Predictions of a model fitted to DFT for materials that may not exist (not calculations)

Calculations on TiSiSe4 (P-42c) with ML-r2SCAN+rVV10 yield a highest phonon frequency of 482 cm-1.
With ML-r2SCAN+rVV10, we obtain for Fr2MoS4 (Pnma) a highest phonon frequency of 504 cm-1.
With ML-r2SCAN+rVV10, we obtain for PbSn2PoTe2 (I4/mmm) a highest phonon frequency of 136 cm-1.
Calculations on Ac2Cu2O2SeS (P4mm) with ML-DFT (r2SCAN) yield a highest phonon frequency of 529 cm-1.
With ML-DFT (r2SCAN), we obtain for Zn7P10 (Fdd2) a highest phonon frequency of 460 cm-1.
Calculations on Sr4ScO5 (P-1) with ML-DFT (r2SCAN) yield a highest phonon frequency of 522 cm-1.
With ML-DFT (r2SCAN), we obtain for NbAlV4Sb2SO22 (I-4) a highest phonon frequency of 1161 cm-1.
Calculations on TiNi2P2 (I4/mmm) with ML-DFT (r2SCAN) yield a highest phonon frequency of 468 cm-1.
With ML-DFT (r2SCAN), we obtain for Cu2GaAlSeS3 (P1) a highest phonon frequency of 453 cm-1.
With ML-DFT (r2SCAN), we obtain for Zr3C (Pm-3m) a highest phonon frequency of 510 cm-1.
With ML-DFT (r2SCAN), we obtain for K2Ti6O13 (C2/m) a highest phonon frequency of 950 cm-1.
With ML-r2SCAN+rVV10, we obtain for Mg3O2S (P21/m) a highest phonon frequency of 686 cm-1.
Calculations on La2CuTiGe5 (Cmc21) with ML-DFT (r2SCAN) yield a highest phonon frequency of 275 cm-1.
With ML-DFT (r2SCAN), we obtain for YBiMgSiO6 (Pc) a highest phonon frequency of 855 cm-1.
Calculations on L21 Cu2ZrIn with ML-DFT (r2SCAN) yield a highest phonon frequency of 211 cm-1.
Calculations on MnFe2Sb2(AsO4)6 (Cmc21) with ML-r2SCAN+U yield a highest phonon frequency of 991 cm-1.